{"compound": "Li₂Pt₃P", "space_group": "P4₃32", "method": "ML-r2SCAN", "states at Fermi level [per eV per atom]": 0.276}